Surrogate-model predictions

film of body-centered cubic sodium(110) on monoclinic niobium diantimonide (001) by ML-estimated r²SCAN+rVV10 → ideal work of separation 1.47 J/m²
film of cubic mercuric fluoride (100) on tetragonal krypton difluoride (101) by ML-estimated r²SCAN+rVV10 → ideal work of separation 0.37 J/m²
film of trirutile magnesium antimonate (101) on orthorhombic SrCaGe(100) by ML-estimated r²SCAN+rVV10 → ideal work of separation 1.78 J/m²
Pm-3m HfRu(110) on Pn-3m SiC2N4(110) by ML-estimated r²SCAN+rVV10 (remark: this method failed a lab check: work of separation) → ideal work of separation 1.18 J/m²